At the ML-r2SCAN+U and HSE06 level, ZnSc2O4 [Fd-3m] shows a frequency ω of the strongest infrared-active mode of 311 cm^-1. At the ML-DFT-r2SCAN level, HfGeO4 [P21212] (at 300 K) shows a median mean free path of heat-carrying phonons of 59 nm. At the ML-r2SCAN shifted to the HSE06 gap level, RbNbO3 [P2_1/c] shows an estimated absorption onset relative to the band gap of 0.075 eV. At the ML-DFT-r2SCAN level, Rh4SnSb [F-43m] shows an electronic density of states at the Fermi level N(EF) of 0.628 per eV per atom.